Machine-learning estimates, not calculations

At the surrogate HSE06 level, the S_C-Cl_i associate in 4H-silicon carbide shows a binding energy of the complex (energy released on pairing) for (S_C–Cl_i)⁻¹ from S_C⁰ + Cl_i⁻¹ of 0.75 eV.
At the surrogate HSE06 level, the Sn_Hf-O_i associate in hafnia (HfO2) in Pca21, #29 shows a binding energy of the complex (energy released on pairing) for (Sn_Hf–O_i)⁰ from Sn_Hf⁰ + O_i⁰ of 0.11 eV.
According to estimated HSE06, the Ag_Si-Li_i associate in diamond cubic silicon has a binding energy of the complex (energy released on pairing) for neutral defects of 1.2 eV.
At the ML-estimated HSE06 level, the Mn_Ga-Y_Ga associate in wurtzite gallium nitride in P63mc, #186 shows a binding energy of the complex (energy released on pairing) for (Mn_Ga–Y_Ga)⁰ from Mn_Ga⁰ + Y_Ga⁰ of 0.24 eV.
At the ML-estimated HSE06 level, the Nb_Al-Nb_Al associate in theta-aluminum oxide in C2/m, #12 (remark: shallow levels aren't counted) shows a (0/-1) thermodynamic transition level below the conduction band edge of 0.58 eV.
According to surrogate HSE06, the Co_i-Na_i associate in carbon (C) in Fd-3m, #227 has a binding energy of the complex (energy released on pairing) for neutral defects of 2.31 eV.
According to estimated HSE06, the Re_Si-H_i associate in quartz (silica) in P3221, #154 has a binding energy of the complex (energy released on pairing) for neutral defects of 2.49 eV.
According to estimated HSE06, B on Ga's site next to Mo on Ga's site in β-Ga2O3 in C2/m has a binding energy of the complex (energy released on pairing) for neutral defects of 0.17 eV.